Machine-learning estimates, not calculations

With ML-predicted HSE06 hybrid DFT, we obtain for Be on Si's site next to P on Si's site in beta-Si3N4 (P63/m) a binding energy (positive if they attract) (between neutral defects) of 5.06 eV.

With ML-estimated HSE06 hybrid DFT, we obtain for Au on a lattice site complexed with Ti on a lattice site (Au_{Si}–Ti_{Si}) in silicon (Si) a binding energy (positive if they attract) (Au_Si(-1) + Ti_Si(0) → Au_Si–Ti_Si(-1)) of 0.71 eV.

Calculations on Ag on Ti's site next to K on Ti's site in anatase TiO2 (I41/amd) with surrogate HSE06 hybrid DFT yield a binding energy (positive if they attract) (between neutral defects) of 1.06 eV.

Calculations on As replacing Hf complexed with N replacing O (As_{Hf}–N_{O}) in monoclinic hafnium oxide (P21/c) with surrogate HSE06 hybrid DFT yield a binding energy (positive if they attract) (As_Hf(+1) + N_O(+5) → As_Hf–N_O(+6)) of -0.01 eV.

Calculations on C replacing O complexed with Mn replacing La (C_{O}–Mn_{La}) in hexagonal lanthanum oxide (P-3m1) with ML-predicted HSE06 hybrid DFT yield a binding energy (positive if they attract) (C_O(+3) + Mn_La(-1) → C_O–Mn_La(+2)) of 2.68 eV.

Calculations on Ta replacing Al complexed with Y replacing Al (Ta_{Al}–Y_{Al}) in α-alumina with estimated HSE06 hybrid DFT yield a binding energy (positive if they attract) (Ta_Al(+1) + Y_Al(0) → Ta_Al–Y_Al(+1)) of 0.27 eV.

With surrogate HSE06 hybrid DFT, we obtain for As on Ga's site next to Lu on Ga's site in zinc-blende GaAs (F-43m) a binding energy (positive if they attract) (As_Ga(0) + Lu_Ga(0) → As_Ga–Lu_Ga(0)) of 0.18 eV.

With ML-HSE06 hybrid DFT, we obtain for S on N's site next to interstitial Co in wurtzite GaN (P63mc) a binding energy (positive if they attract) (between neutral defects) of -0.55 eV.

With surrogate HSE06 hybrid DFT, we obtain for W replacing Si complexed with the Si self-interstitial (W_{Si}–Si_{i}) in 4H-silicon carbide a binding energy (positive if they attract) (Fermi level at mid-gap) of 1.21 eV.

With ML-HSE06 hybrid DFT, we obtain for Nb on Zr's site next to interstitial Ni in monoclinic ZrO2 (P21/c) a binding energy (positive if they attract) (Fermi level at mid-gap) of -0.05 eV.

Calculations on Be replacing Sc complexed with a C interstitial (Be_{Sc}–C_{i}) in C-type scandium oxide with surrogate HSE06 hybrid DFT yield a binding energy (positive if they attract) (between neutral defects) of 4.17 eV.

With ML-estimated HSE06 hybrid DFT, we obtain for Ba on Ca's site next to P on Ca's site in CaF2 (Fm-3m) a binding energy (positive if they attract) (Ba_Ca(0) + P_Ca(-3) → Ba_Ca–P_Ca(-3)) of 0.47 eV.

With ML-predicted HSE06 hybrid DFT, we obtain for Ta replacing W complexed with a Na interstitial (Ta_{W}–Na_{i}) in 2H-tungsten disulfide (P63/mmc) a binding energy (positive if they attract) (Fermi level at mid-gap) of 0.46 eV.

Calculations on Bi on a lattice site complexed with a Be interstitial (Bi_{Ge}–Be_{i}) in germanium (Ge) with ML-predicted HSE06 hybrid DFT yield a binding energy (positive if they attract) (Fermi level at the conduction band's bottom) of 0.44 eV.

With ML-estimated HSE06 hybrid DFT, we obtain for Li replacing Si complexed with Sb replacing Si (Li_{Si}–Sb_{Si}) in α-quartz silica a binding energy (positive if they attract) (Li_Si(-3) + Sb_Si(-1) → Li_Si–Sb_Si(-4)) of -1.13 eV.

With surrogate HSE06 hybrid DFT, we obtain for C replacing Ce complexed with C replacing Ce (C_{Ce}–C_{Ce}) in fluorite ceria a binding energy (positive if they attract) (C_Ce(+1) + C_Ce(+1) → C_Ce–C_Ce(+2)) of 1.83 eV.

Calculations on B on a lattice site complexed with a K interstitial (B_{C}–K_{i}) in cubic carbon (C) (Fd-3m) with ML-predicted HSE06 hybrid DFT yield a binding energy (positive if they attract) (between neutral defects) of 6.54 eV.

With ML-predicted HSE06 hybrid DFT, we obtain for Si replacing Zr complexed with Ta replacing Hf (Si_{Zr}–Ta_{Hf}) in monoclinic HZO (HfZrO4) (Pc) (modeled as an ordered alloy) a binding energy (positive if they attract) (Si_Zr(+1) + Ta_Hf(+1) → Si_Zr–Ta_Hf(+2)) of 0.13 eV.

With surrogate HSE06 hybrid DFT, we obtain for Cd replacing Sr complexed with a Cl interstitial (Cd_{Sr}–Cl_{i}) in tetragonal strontium titanate a binding energy (positive if they attract) (between neutral defects) of 0.27 eV.

Calculations on As replacing Zn complexed with a Zn vacancy (As_{Zn}–V_{Zn}) in zinc blende ZnS with ML-estimated HSE06 hybrid DFT yield a binding energy (positive if they attract) (As_Zn(+1) + v_Zn(0) → As_Zn–v_Zn(+1)) of 0.42 eV.

Calculations on Bi replacing Si complexed with Bi replacing Si (Bi_{Si}–Bi_{Si}) in zinc blende SiGe (F-43m) (modeled as an ordered alloy) with ML-estimated HSE06 hybrid DFT yield a binding energy (positive if they attract) (Bi_Si(-1) + Bi_Si(+1) → Bi_Si–Bi_Si(0)) of 0.28 eV.

With estimated HSE06 hybrid DFT, we obtain for B replacing In complexed with Fe replacing In (B_{In}–Fe_{In}) in indium phosphide (InP) a binding energy (positive if they attract) (B_In(0) + Fe_In(-1) → B_In–Fe_In(-1)) of -0.06 eV.

Calculations on Ga replacing Cd complexed with Zr replacing Cd (Ga_{Cd}–Zr_{Cd}) in cadmium telluride (CdTe) with ML-HSE06 hybrid DFT yield a binding energy (positive if they attract) (Ga_Cd(+1) + Zr_Cd(0) → Ga_Cd–Zr_Cd(+1)) of 0.11 eV.

Calculations on Ca replacing Si complexed with a Li interstitial (Ca_{Si}–Li_{i}) in sinoite (disilicon dinitride oxide) with ML-predicted HSE06 hybrid DFT yield a binding energy (positive if they attract) (Ca_Si(-2) + Li_i(-1) → Ca_Si–Li_i(-3)) of -0.3 eV.

With ML-predicted HSE06 hybrid DFT, we obtain for As replacing La complexed with Nb replacing Al (As_{La}–Nb_{Al}) in rhombohedral lanthanum aluminate a binding energy (positive if they attract) (As_La(-2) + Nb_Al(+1) → As_La–Nb_Al(-1)) of 1.16 eV.

Calculations on Na replacing Zn complexed with a Ni interstitial (Na_{Zn}–Ni_{i}) in zinc oxide (ZnO) with estimated HSE06 hybrid DFT yield a binding energy (positive if they attract) (Na_Zn(-1) + Ni_i(+2) → Na_Zn–Ni_i(+1)) of 1.52 eV.

With surrogate HSE06 hybrid DFT, we obtain for Nb replacing W complexed with Sc replacing W (Nb_{W}–Sc_{W}) in 2H-tungsten diselenide (P63/mmc) a binding energy (positive if they attract) (Fermi level at the conduction band's bottom) of -0.95 eV.

With ML-HSE06 hybrid DFT, we obtain for Li replacing Al complexed with Mn replacing Al (Li_{Al}–Mn_{Al}) in aluminum nitride (AlN) a binding energy (positive if they attract) (Li_Al(-2) + Mn_Al(-1) → Li_Al–Mn_Al(-3)) of -1.06 eV.

Calculations on B replacing Ge complexed with Ta replacing Ge (B_{Ge}–Ta_{Ge}) in rutile germanium dioxide (P42/mnm) with ML-estimated HSE06 hybrid DFT yield a binding energy (positive if they attract) (between neutral defects) of 3.86 eV.

Calculations on Ti on Si's site next to interstitial H in ZrSiO4 (I41/amd) with ML-HSE06 hybrid DFT yield a binding energy (positive if they attract) (Fermi level at the valence band's top) of 0.07 eV.

Calculations on K replacing Ga complexed with Te replacing As (K_{Ga}–Te_{As}) in CuAu-I ordered InGaAs2 (modeled as an ordered alloy) with surrogate HSE06 hybrid DFT yield a binding energy (positive if they attract) (Fermi level at the conduction band's bottom) of 0.71 eV.

With surrogate HSE06 hybrid DFT, we obtain for F on P's site next to W on Ga's site in zinc-blende GaP (F-43m) a binding energy (positive if they attract) (F_P(+2) + W_Ga(+1) → F_P–W_Ga(+3)) of -0.14 eV.